None of the values below was calculated or measured; each is a machine-learned estimate of what the named method would yield. Some random noise has been added.

ML-estimated r2SCAN meta-GGA relaxed work of adhesion for La(001) deposited over 8.4 N atoms per square nanometre on YF3(010) (remark: not checked against measurements): about 1.23 J/m2.
ML-estimated HSE06 hybrid DFT | MoSe2 monolayer with the Ru adatom sitting right next to an added B atom on top of the layer | binding energy (energy released when two neutral defects form a neutral pair) | 0.8 eV
The complex binding energy for neutral pair from neutral constituents (positive means attraction) that ML-estimated HSE06 hybrid DFT assigns to the complex formed by calcium substituting for zinc and nitrogen substituting for oxygen in InGaZnO4 (#10, ordered alloy structure) is 0.14 eV.
With the ML-estimated HSE06 hybrid DFT functional, the complex binding energy (neutral pair from neutral constituents, positive means attraction) for a carbon–hafnium defect pair (Cᵢ–Hfᵢ) in 2H-WS₂ (P6₃/mmc) works out to about 3.08 eV.
Method: ML-estimated r2SCAN meta-GGA; property: relaxed interfacial work of separation; structure: the interface between Au(111) and B-terminated TiB2(0001) containing S at 0.86 monolayer coverage (remark: not checked against measurements); value: 0.07 J/m2.
Going by ML-estimated HSE06 hybrid DFT, the binding energy of the added interstitial for an interstitial Na atom held at the vacancy-dopant cluster Be4V in diamond-cubic Ge (Fd-3m) (remark: all defects neutral) should be 2.40 eV.
According to ML-estimated HSE06 hybrid DFT, the total vacancy-dopant binding energy for the vacancy-centred PSbV cluster in germanium (remark: all defects neutral) equals about 3.23 eV.
Note that the ML-estimated r2SCAN meta-GGA relaxed film-substrate work of separation for Pd(111) on VB(111) with an amount of Mg equivalent to 0.38 ML between them (remark: not checked against measurements) is 2.93 J/m2.
The table lists the ML-estimated r2SCAN+rVV10 work of separation after relaxation for a film of In(101) on tetragonal zirconia-structured HfO2(101) with F at 1.08 monolayer coverage at the interface (remark: this method failed a lab check: a work of adhesion's change between two substrates) as about 0.98 J/m2.
